Compound	Symmetry	Method	Result
Y-La-Pd-Sn compound YLaPd4Sn2	P-6m2	ML-r2SCAN	stiffness coefficient c44 34.6 GPa
Sr-Ti-Al-Sn compound SrTi4Al8Sn	I4/mmm	ML-r2SCAN	imaginary part of the interband dielectric function at 0.5 eV 55
BaSn(PO4)2	P-3	ML-r2SCAN	electron effective mass along the c axis 0.73 m0
cesium sodium aluminum oxide (CsNa2AlO3)	C2/m	ML-r2SCAN	Poisson ratio 0.298
K2P2S3O	Pbcm	ML-r2SCAN	cohesive energy 3.69 eV atom⁻¹
sodium bismuth sulfide	R-3m	ML-r2SCAN	position of the strongest infrared absorption band 99 cm-1
Zn5Nb2Pd6	R-3m	ML-r2SCAN	shear sound velocity 2.27 km s⁻¹
Na2Li2ZnTeO6	C2	ML-r2SCAN	electron polaron binding energy Ep 153 meV
Rb3VSnS5	Pnma	ML-r2SCAN+rVV10	V/N 29.9 Å³/atom
La2Nb4InNi9Rh	P1	ML-r2SCAN	stiffness coefficient c13 103 GPa
zinc carbonate	R-3c	ML-r2SCAN+U shifted to the HSE06 gap	refractive index in the long-wavelength limit 1.76
BaMg2In3	P63/mmc	ML-r2SCAN	magnetic moment per atom 0.000 μB per atom
MgAsGa	C2	ML-r2SCAN	hole Fröhlich coupling constant 0.39
In-Ta-V compound InTaV6	P4/mmm	ML-r2SCAN	shear sound velocity 2.75 km s⁻¹
ZnSSe (Se fraction 0.625)/SiGe (Ge fraction 0.03125) interface, strained to Si0.5Ge0.5 (001)	-	ML-HSE06 + SOC	predicted band gap of ZnS0.375Se0.625 2.38 eV
rubidium lithium iridium hydride (Rb2LiIrH6)	P-3m1	ML-r2SCAN	magnetic moment per atom 0.000 μB per atom